| Crystal | Symmetry | Theory | Predicted hydrostatic deformation potential of the lowest direct gap (dE/d ln V) [eV] |
|---|---|---|---|
| monoclinic C7H5O2At | P2_1 | ML-r2SCAN+rVV10 | 1.6 |
| K6Ti2O7 | P21/c | ML-r2SCAN+U | -3.9 |
| monoclinic CuGaMnSe3 | P2_1/m | ML-r²SCAN | -0.9 |
| hexagonal LaTeF | P-6m2 | ML-r²SCAN | 1.0 |
| CoSbS | P213 | ML-r²SCAN | -0.1 |
| orthorhombic SrCdSeS | Pmm2 | ML-r2SCAN+rVV10 | -1.4 |
| tetragonal K5Nb(CN)8 | I-4 | ML-r²SCAN | 0.2 |
| orthorhombic CaHf2IrO8 | Cmmm | ML-r²SCAN | -0.1 |